Properties predicted by machine learning for real and hypothetical materials (not simulated directly).

We ran ML-r²SCAN+rVV10 on a Ti2CCl2 contact to ML HfSe2 and found that its unrelaxed separation energy per unit area is 0.2 J m-2.

We ran ML-r²SCAN+rVV10 on an Ag(111) contact to ML SnSe2 and found that its unrelaxed separation energy per unit area is 1.0 J m-2.

We ran ML-r²SCAN+rVV10 on a CoSi2(111) contact to ML MoSi2N4 and found that its unrelaxed separation energy per unit area is 0.3 J m-2.

We ran ML-r²SCAN+rVV10 on a graphite contact to ML PdSe2 and found that its unrelaxed separation energy per unit area is 0.3 J m-2.

We ran ML-r²SCAN+rVV10 on a VS2 contact to ML MoSi2N4 and found that its unrelaxed separation energy per unit area is 0.3 J m-2.

When a Sn(101) contact to ML PtTe2 is calculated with ML-r²SCAN+rVV10, the unrelaxed separation energy per unit area is 0.5 J m-2.

When a Pd(111) contact to ML PtS2 is calculated with ML-r²SCAN+rVV10, the unrelaxed separation energy per unit area is 1.8 J m-2.

When monolayer MoSSe (S side down) on Pb(100) is calculated with ML-r²SCAN+rVV10, the unrelaxed separation energy per unit area is 0.4 J m-2.

When a Ga(010) contact to ML WSi2N4 is calculated with ML-r²SCAN+rVV10, the unrelaxed separation energy per unit area is 0.3 J m-2.

We ran ML-r²SCAN+rVV10 on a VSe2 contact to ML h-BN and found that its unrelaxed separation energy per unit area is 0.3 J m-2.

We ran ML-r²SCAN+rVV10 on monolayer PtSe2 on PdBi2 and found that its unrelaxed separation energy per unit area is 0.4 J m-2.

When monolayer MoS2 on RuO2(110) is calculated with ML-r²SCAN+rVV10, the unrelaxed separation energy per unit area is 0.4 J m-2.

When an Os(0001) contact to ML α-In2Se3 (octahedral In down) is calculated with ML-r²SCAN+rVV10, the unrelaxed separation energy per unit area is 2.5 J m-2.

When monolayer PtS2 on TiS2 is calculated with ML-r²SCAN+rVV10, the unrelaxed separation energy per unit area is 0.3 J m-2.

When a Sc(10-10) contact to ML WSe2 is calculated with ML-r²SCAN+rVV10, the unrelaxed separation energy per unit area is 2.0 J m-2.

When a Cr(110) contact to ML phosphorene is calculated with ML-r²SCAN+rVV10, the unrelaxed separation energy per unit area is 5.0 J m-2.